amorphous SiO2/HfO2 with an oxide layer of 75% Be and 25% Nd
functional: ML-r²SCAN
remark: a learned potential made the glass; this method failed a lab check; the HfO2 is largely crystalline
threshold voltage shift: -0.143 V

tetragonal YLu2H3Br6 (1 1 0) surface (#81)
functional: ML-r2SCAN+rVV10
valence band maximum below the vacuum level: 6.95 eV

SrTiO3/LaYO3 heterojunction (substrate: PbHfO3(001))
functional: an ML model of a dielectric-dependent hybrid + spin-orbit coupling
remark: this method failed a lab check
ΔEv (SrTiO3 relative to LaYO3): 0.58 eV

Lu4(Te4O10)(SeO4)4 (P-1)
functional: ML-r²SCAN
rigidity modulus: 23.8 GPa

a-Ga13Ge20S67 (at.%)
functional: ML-r2SCAN+D3
remark: a learned potential made the glass
predicted bandgap without tail states: 2.15 eV

orthorhombic Y15AlGa9Si2 (#65)
functional: ML-r²SCAN
predicted band-gap energy: 0.00 eV

β-Ba2TiO4 (001)/orthorhombic LaOS (201) stack, coincidence cell 2
functional: ML-r2SCAN+rVV10 with HSE06 band edges
ΔEv (Ba2TiO4 relative to LaOS): -2.15 eV

Ba4GeS3 (I4/mmm), (114) surface
functional: ML-r²SCAN
E_vac − EF: 2.26 eV

single-layer α-In2Se3 (octahedral In down) in contact with WSi2 (110)
functional: ML-r2SCAN+rVV10
unrelaxed work of separation W_sep: 1.44 J/m²

orthorhombic NaCdAs (0 0 1) surface (#19), from the bulk band edges
functional: ML-HSE
valence band maximum below the vacuum level: 3.34 eV

orthorhombic Zn2CoV2O8 (#29)
functional: ML-HSE
predicted band-gap energy: 3.50 eV

Pd(111) on O-ended PtCoO2(01−11) (delafossite structure)
functional: ML-r2SCAN+rVV10
remark: this method failed a lab check
work of separation: 2.31 J/m²

a-(ZrO2)0.765(Ta2O5)0.142(Nb2O5)0.093
functional: ML-r2SCAN with HSE06's shift
remark: a learned potential made the glass; this method failed a lab check
predicted Eg (Tauc): 4.53 eV

YNi on GaAs(110)
functional: ML-r²SCAN
interfacial energy: -1.34 J/m²

tetragonal Y2HfSiGe3Rh4Au (#115)
functional: ML-r²SCAN
plasma frequency: 3.71 eV

orthorhombic Zn3Bi2O6 (#66)
functional: ML-HSE
predicted band-gap energy: 3.48 eV